# Approximate values from a learned model for possibly hypothetical materials (not simulated directly)

crystal & symmetry & case & functional & formation energy E$_f$ [eV] \\
\hline
La$_6$SeO$_{12}$ & No. 148 & neutral lanthanum vacancy (VLa), La-rich & ML-r2SCAN meta-GGA & 12.59 \\
Zr2Al3P4 & P63/mmc & neutral P vacancy, P-rich & ML-r2SCAN meta-GGA & 2.96 \\